These calculated values have been blurred a little, so none is exact.

For reference, the approximate DFT (r2SCAN) binding energy (positive if they attract) (Y_Sn(+1) + v_O(+2) → Y_Sn–v_O(+3)) for an Y–vacancy defect pair (Y$_{Sn}$–V$_{O}$) in α-tin(II) oxide (P4/nmm, tetragonal) (remark: Y_Sn–v_O(+3) has rearranged away from the named sites) is -0.27 eV.
The short answer is that the approximate DFT (r2SCAN) migration barrier (along [0 0 1]) for F$_{i}$ diffusion in rutile tin(IV) oxide (P4$_2$/mnm, tetragonal, q=-1) is 0.14 eV.
If you need the vacancy formation energy for Pt-vacancy-assisted migration of Pt-site Ag in platinum, approximate DFT (r2SCAN) gives about 1.06 eV.
For a system consisting of Cu on Ga's site next to In on Ga's site in zinc-blende GaAs (F-43m), the approximate hybrid DFT (HSE06) binding energy (positive if they attract) (between neutral defects) is about -0.18 eV.
The predicted segregation energy (from the interior of Ge) for Ge on (110) Si with C substitution for either Ge or Si at the interface (sheet concentration of 0.8×10¹⁴ atoms/cm²), using approximate DFT (r2SCAN), is -0.26 eV.
For a system consisting of Zr-vacancy-assisted migration of Zr-site Al in tetragonal zirconium(IV) oxide (P4$_2$/nmc, tetragonal, q=-5) (remark: The guest and the vacancy have formal charges of one sign, so they may repel, and be kept together only by the definition; With this defect the whole of the smaller supercell can distort from the tetragonal structure, and fall in r2SCAN by 0.8 eV; The lowest form's or the saddle's largest moves, in the smaller cell and then in HSE06, add up to over 0.8 Å, so HSE06's value is less sure), the approximate DFT (r2SCAN) upper bound on the migration barrier (in all three dimensions) is about 2.5 eV.
Here the hole barrier for Hf2Cu on AlN(10-10) (remark: this method failed its lab check) is given by approximate r2SCAN with HSE06 band edges as about 2.90 eV.
Q: What is the approximate hybrid DFT (HSE06) energy relative to the main interface site (in place of Ga, in the second atomic layer of Al0.25Ga0.75As) for In in place of Al or Ga at the interface of Al0.25Ga0.75As on GaAs(001) (1.56×10¹⁴ per cm²)? A: about 0.06 eV.
Density functional theory with approximate r2SCAN (VASP, on a learned potential's structure, cutoff ev: 450, mesh ang: 32) puts the segregation energy per defect for the Cu Σ3(112) GB with interstitial S at site 1 and S substituting for Cu at the tight site at about -0.5 eV.
At the approximate r2SCAN (Ansatz, unrelaxed, spin orbit: False) level, the shift of the electron barrier for the In dopant occupying Si site 10 in the amorphous Ti$_{0.50}$Si$_{0.50}$ contact film on Si (wide sample 10, neighboring atoms: 4 Ti and 3 Si) is about 0.00 eV.
The approximate DFT (r2SCAN) prediction for the migration barrier (within the (0 0 1) plane) of La-vacancy-assisted migration of La-site Zr in hexagonal lanthanum sesquioxide (P$\bar{3}$m1, trigonal, q=-2) is about 1.7 eV.
For the Al$_{0.9375}$Ga$_{0.0625}$As$_{0.1875}$P$_{0.8125}$–Al$_{0.5625}$Ga$_{0.4375}$P heterointerface grown on GaP(001), we find the approximate HSE06 + SOC electron barrier from the first layer into the second to be 0.16 eV.
Evaluating the binding energy (positive if they attract) (Fermi level at the conduction band's bottom) for an Al–Cl defect pair (Al$_{Si}$–Cl$_{C}$) in 4H-carborundum with approximate hybrid DFT (HSE06) gives 0.29 eV.
For Fm-3m Ir(100) on Pna21 CdP2(100) (remark: this method failed a lab check: a barrier's change between two metals on one substrate), approximate r2SCAN+rVV10 with HSE06 band edges gives the hole barrier as about 1.18 eV.
Evaluating the upper bound on the migration barrier (in all three dimensions) for Co$_{i}$ diffusion in monoclinic hafnium(IV) oxide (P2$_1$/c, monoclinic, q=0, unpaired electrons: 1) with approximate DFT (r2SCAN) gives 2.6 eV.
Based on approximate DFT (r2SCAN), the upper bound on the migration barrier (in all three dimensions) for Si$_{i}$ diffusion in ordered zinc-blende InGaAs$_2$ (P$\bar{4}$m2, tetragonal, q=+2) is estimated at 0.6 eV.
According to approximate hybrid DFT (HSE06), the binding energy (positive if they attract) (C_N(0) + Ca_Al(0) → C_N–Ca_Al(0)) for a C–Ca defect pair (C$_{N}$–Ca$_{Al}$) in aluminium nitride equals 0.79 eV.
